# Estimates from a network trained on simulations for real and hypothetical materials

We ran ML-r2SCAN+rVV10 on the Nb2CS2/1L ZrS3 contact and found that its unrelaxed W_sep is 0.29 J m-2.